According to ML-r2SCAN, the (112) surface of Fe6 Ge1 V1 (#123) has a work function of 4.74 eV. At the ML-r2SCAN level, CaRh31 (Pm-3m) shows a bulk elastic modulus of 256 GPa.